README: all listed values are machine-learned estimates of what the stated method would give and should not be cited as calculations or measurements. Some random noise has been added.

The binding energy obtained with ML-HSE06 for the nearest-neighbour configuration of the Co_Si substitutional defect and Sc at an interstitial site in Si (remark: all defects neutral) is 1.9 eV.
If ML-HSE06 is used for the nearest-neighbour pair of Cd at a site normally held by Si and substitutional Ni on the Si site in SiGe (F-43m), the resulting pair binding energy (energy of the isolated neutral defects minus that of the neutral pair) is 0.4 eV.
Our ML-HSE06 estimate of the binding energy (energy released when two neutral defects form a neutral pair) for P at a site normally held by Si and one Ni atom in an interstitial position on neighbouring sites in silicon is 0.5 eV.
Evaluating the binding energy (neutral pair relative to its separate neutral parts, positive if bound) for interstitial W and Cr occupying one Ge site side by side in germanium with ML-HSE06 gives 2.7 eV.
In this work, the association energy (energy released on pairing, with all species neutral) for the first-neighbour pair formed by an extra Ni atom between lattice sites and an interstitial Sc atom in SiGe (F-43m) at the ML-HSE06 level is 1.22 eV.
The predicted binding energy (cost of moving the two defects far apart, all species neutral) for a single Pd interstitial immediately neighbouring one Be atom in place of a host Si atom in Si (Fd-3m), using ML-HSE06, is about 2.2 eV.
If you need the pair dissociation energy (energy needed to split the neutral pair into isolated neutral defects) for the nearest-neighbour pair of Sn occupying one Ge site and B at an interstitial site in germanium, ML-HSE06 gives about 0.66 eV.
The incremental interstitial binding energy that ML-HSE06 assigns to the Pd interstitial added to the vacancy-centred Bi2V cluster in Ge (Fd-3m) (remark: all defects neutral) is 2.1 eV.
For substitutional Hf on the Si site next to a substitutional Y atom in silicon, the pair binding energy (energy of the isolated neutral defects minus that of the neutral pair) expected from ML-HSE06 is 2.6 eV.
Within the ML-HSE06 approximation, the binding energy for Re at a site normally held by Ge in the first coordination shell of W on a host lattice site in Ge (Fd-3m) (remark: all defects neutral) takes the value about 1.94 eV.
We report the ML-HSE06 binding energy (cost of moving the two defects far apart, all species neutral) for the N-on-Ge substitution and a single Cr interstitial side by side in SiGe (F-43m) as about 2.2 eV.
The ML-HSE06 functional places the binding energy (cost of moving the two defects far apart, all species neutral) for the Cl-on-Ge substitution immediately neighbouring Hf substituting for Ge in germanium at about 2.2 eV.
Next is an interstitial Fe atom held at the AlV cluster in Ge (Fd-3m), where ML-HSE06 puts the attachment energy (one extra neutral interstitial joining a neutral cluster, positive if bound) at 2.63 eV.
System: Ge (Fd-3m) with a single Zn atom replacing Ge sitting right next to the Bi_Ge substitutional defect; functional: ML-HSE06; defect binding energy (pair and separate parts all uncharged, positive means bound): about 0.95 eV.
Question: For a single Ta atom replacing Ge adjacent to an interstitial Al atom in SiGe (remark: all defects neutral), what is the defect-pair binding energy in ML-HSE06? Answer: 1.43 eV.
